Estimated by a model fitted to DFT

[ML-predicted r2SCAN+rVV10] LaBr3(11-20) (P6_3/m) grown on SrMg2Sb2(10-11) (P-3m1): work of interfacial separation = 0.37 J/m²
[ML-predicted r2SCAN+rVV10] Cu(001) on O-ended PtCoO2(0001) (delafossite structure) (remark: this method has passed no lab check, and failed one on pairs that react): work of separation (WoS) = 3.36 J/m²
[ML-predicted r2SCAN+rVV10] Pm-3m ScPd3(111) on Cmcm Fe3Al2Si4(010): work of interfacial separation = 3.38 J/m²
[ML-predicted r2SCAN+rVV10] ScAl3(111) (Pm-3m) grown on LaP(100) (Fm-3m) (remark: this method failed a lab check: work of separation): work of interfacial separation = 1.28 J/m²
[ML-predicted r2SCAN+rVV10] Tl(0001) (P6_3/mmc) grown on VB2(10-12) (P6/mmm): work of interfacial separation = 1.97 J/m²
[ML-predicted r2SCAN+rVV10] P-62m Pt2Ge(10-10) on P-62m Pd2Si(10-10): work of interfacial separation = 3.98 J/m²
[ML-predicted r2SCAN+rVV10] Ag(111) (Fm-3m) grown on Bi2O3(010) (P2_1/c) (remark: this method failed a lab check: work of separation): work of interfacial separation = 0.53 J/m²
[ML-predicted r2SCAN+rVV10] MoO2(001) (P4_2/mnm) grown on RuSi(100) (P2_13) (remark: this method failed a lab check: work of separation): work of interfacial separation = 2.61 J/m²